Neural-network predictions:

Compound; Theory; n-SBH [eV]
Na (110) on top of MgCO3 (10−14); ML-r²SCAN+rVV10 with HSE06 band edges; 1.29
Pd (111) on top of LiF (110); ML-r²SCAN+rVV10 with HSE06 band edges; 6.49
Pt(001) on LaGaO3(010) (orthorhombic perovskite structure); ML-r²SCAN+rVV10 with HSE06 band edges; 3.30
Fe (110) on top of BaWO4 (001); ML-r²SCAN+rVV10 with HSE06 band edges; 1.76
Co (0001) on top of KBr (110); ML-r²SCAN+rVV10 with HSE06 band edges; 2.09
W(110) on GaN(11−20) (wurtzite structure); ML-r²SCAN+rVV10 with HSE06 band edges; 0.98
V (110) on top of WO3 (010); ML-r²SCAN+rVV10 with HSE06 band edges; -0.13
Ca(111) on YAlO3(100) (orthorhombic perovskite structure); ML-r²SCAN+rVV10 with HSE06 band edges; 2.23
Ag (111) on top of YF3 (010); ML-r²SCAN+rVV10 with HSE06 band edges; 3.78
Mo(110) on Al-ended LiAlO2(101) (γ-LiAlO2 structure); ML-r²SCAN+rVV10 with HSE06 band edges; 2.83
Rh(001) on ZrO2(−111) (baddeleyite structure); ML-r²SCAN+rVV10 with HSE06 band edges; 2.03
Ag (111) on top of CaWO4 (001); ML-r²SCAN+rVV10 with HSE06 band edges; 1.13
Ir (001) on top of ZnGa2O4 (001); ML-r²SCAN+rVV10 with HSE06 band edges; 1.43
Ni (001) on top of CaTiO3 (001); ML-r²SCAN+rVV10 with HSE06 band edges; 0.29
Os(0001) on Y2O3(110) (bixbyite structure); ML-r²SCAN+rVV10 with HSE06 band edges; 2.54
AgMg (110) on top of corundum-structured In2O3 (11−20); ML-r²SCAN+rVV10 with HSE06 band edges; -0.63
Hf (0001) on top of YAlO3 (100); ML-r²SCAN+rVV10 with HSE06 band edges; 2.46
Ta (110) on top of ScPO4 (100); ML-r²SCAN+rVV10 with HSE06 band edges; 1.90
W (110) on top of B2O3 (01−11); ML-r²SCAN+rVV10 with HSE06 band edges; 3.37
V (110) on top of YAlO3 (010); ML-r²SCAN+rVV10 with HSE06 band edges; 3.25
RuAl(110) on Zr-ended CaZrO3(010) (orthorhombic perovskite structure); ML-r²SCAN+rVV10 with HSE06 band edges; 2.28
Hf (0001) on top of SnO2 (100); ML-r²SCAN+rVV10 with HSE06 band edges; -0.42
TiN (001) on top of CaMoO4 (112); ML-r²SCAN+rVV10 with HSE06 band edges; 0.34
Co (0001) on top of Li2O (111); ML-r²SCAN+rVV10 with HSE06 band edges; 5.21
Mo (110) on top of LaGaO3 (010); ML-r²SCAN+rVV10 with HSE06 band edges; 2.11
Ir (111) on top of LiCl (001); ML-r²SCAN+rVV10 with HSE06 band edges; 4.62
Pb (001) on top of Li2O (111); ML-r²SCAN+rVV10 with HSE06 band edges; 5.10
Zr (0001) on top of Li3PO4 (010); ML-r²SCAN+rVV10 with HSE06 band edges; 3.05
Co (0001) on top of LiGaO2 (100); ML-r²SCAN+rVV10 with HSE06 band edges; 1.72
Au (001) on top of CaO (001); ML-r²SCAN+rVV10 with HSE06 band edges; 3.43
In (101) on top of YOF (0001); ML-r²SCAN+rVV10 with HSE06 band edges; 2.67
Ta(110) on KBr(001) (rock salt structure); ML-r²SCAN+rVV10 with HSE06 band edges; 1.53